Surrogate-model predictions

ML-predicted HSE06 predicts that Co on Si's site next to P on Si's site in 3C-SiC (F-43m) has an E_bind for (Co_{Si}-P_{Si}) (q = +1) from Co_{Si} (q = 0) + P_{Si} (q = +1) (positive if bound) of 0.09 eV.
surrogate HSE06 predicts that Sr on Hf's site next to interstitial Fe in HfO2 (Pca21) has an E_bind for (Sr_{Hf}-Fe_{i}) (q = 0) from Sr_{Hf} (q = -2) + Fe_{i} (q = +2) (positive if bound) of 1.14 eV.
ML-HSE06 predicts that a Ni_{Ga}-In_{Ga} pair in wurtzite GaN has an E_bind for (In_{Ga}-Ni_{Ga}) (q = +1) from In_{Ga} (q = 0) + Ni_{Ga} (q = +1) (positive if bound) of 0.02 eV.
estimated HSE06 predicts that a Sr_{Zr}-Si_{O} pair in m-ZrO2 (remark: shallow levels aren't counted) has a charge-state transition level (2-/3-) under the CBM of 1.29 eV.